Crystal & Symmetry & Case & Functional & Result \\
\hline
YInNb2O8 & I-4m2 & - & ML-r2SCAN meta-GGA & gap to the next-higher conduction band 0.3 eV \\
BeO$_2$Zn & Pna2$_1$, orthorhombic & calculated at 300 K & ML-r2SCAN meta-GGA & median group speed of heat-conducting phonon modes 3.8 km s⁻¹ \\